Within ML-r2SCAN, averaged at 300 K, over all directions, beryllium nitride (space group P63, #173) is found to have a mean hole mass of 1.29 mₑ.
Within ML-r²SCAN, Be3Ir2Au (space group P3121) is found to have a predicted band gap of 0.00 eV.
Within ML-HSE, cubic pyrochlore calcium pyrotantalate is found to have a static dielectric constant of 60.2.
An isolated Mg impurity in bcc tungsten was studied in ML-r²SCAN, where its heat of solution from its element equals 1.34 eV.
Within ML-r²SCAN, one technetium and one cerium atom with their lattice sites swapped in Ce3 Ni4 P2 Rh8 Tc4 (space group P63/mmc, #194) (charge: 0) is found to have an energy to exchange two nearby atoms of 2.84 eV.
Ba2 Pb1 S6 U1 (space group C2/m, #12) was studied in ML-r2SCAN+rVV10, where its formation energy equals -1.69 eV/atom.
La1 O6 Sb3 (space group P21, #4) was studied in ML-r2SCAN+rVV10, where its predicted band gap equals 2.75 eV.
Within ML-r²SCAN, Sc1 Si1 Ta1 W1 (space group P4/nmm, #129) is found to have a bulk modulus of 164 GPa.
a film of ScPt on gallium arsenide (001) was studied in ML-r²SCAN, where its interface energy equals 0.41 J/m².
Within ML-DD-RSH-CAM, O on N's site in Ca2GaO2N (space group Cmc21) (remark: further charges may be stable) is found to have a transition level above valence band (+1/0) of 4.41 eV.
Within ML-r²SCAN, Ca1 Nb3 Pd4 (space group P4/mmm, #123) is found to have a bulk modulus of 130 GPa.
glassy As–Sb–S (33 at.% As, 28 at.% Sb and 39 at.% S) was studied in ML-r²SCAN (remark: a learned potential made the glass), where its static dielectric constant equals 18.3.